Estimated by a model fitted to DFT

Within surrogate r²SCAN+rVV10, Ta(110) bonded to Nb2O5(100) (remark: this method failed a lab check: a work of adhesion's change between two substrates) is found to have a work of separation of 3.3 J/m².